According to ML-HSE06 hybrid DFT, Fe on In's site in In2S3 [P-421c] (remark: further charges may be stable) has a transition level above valence band (0/-1) of 1.28 eV.
At the ML-r2SCAN+rVV10 level, Au(111) on SrF2(110) (fluorite structure) (remark: this method failed a lab check) shows a work of separation of 0.44 J/m².
According to ML-r2SCAN+rVV10, Vac_Zn^{×} in Zn4Te3S [No. 215] (Zn-rich) has a defect formation energy of 2.60 eV.
According to ML-r2SCAN+rVV10, TaB2(10-11) (P6/mmm) covered by PdCu3(110) (Pm-3m) (remark: this method failed a lab check) has a work of separation of 3.15 J/m².
At the ML-HSE06 with spin–orbit coupling level, the In0.3125Ga0.6875As0.3125Sb0.6875–In0.5Al0.5As0.0625P0.9375 heterointerface, strained to InP (001) (remark: this method failed a lab check) shows an electron barrier from the first layer into the second of 0.19 eV.
According to ML-HSE06 hybrid DFT, C on O's site in Na4GeO4 [P-1] (remark: further charges may be stable) has a transition level above valence band (+1/0) of 2.77 eV.
According to ML-r2SCAN meta-GGA, an isolated Ni impurity in face-centered tetragonal indium has a heat of solution from its element of 0.95 eV.
At the ML-r2SCAN meta-GGA level, Al7Fe8Ir14Pd3 [No. 123] shows a mean linear thermal expansion at 300 K of 7.9 ppm/K.
At the ML-DFT (PBEsol) level, Nb2NpBe2In [No. 63] shows a shear modulus of 66 GPa.
According to ML-r2SCAN meta-GGA, Li2CuBr4 [No. 12] has a static permittivity of 11.0.
At the ML-r2SCAN meta-GGA level, BaBe2(AsO4)2 [No. 164] shows a mean lattice thermal conductivity with one isotope of each element at 300 K by the Boltzmann equation in r2SCAN of 3.8 W/(m K).
According to ML-r2SCAN+rVV10 with HSE06 band edges, a film of LaRhO3(001) (Pnma) on Mg3Nb6O11(11-20) (P-3m1) has a valence offset (film less substrate) of -1.14 eV.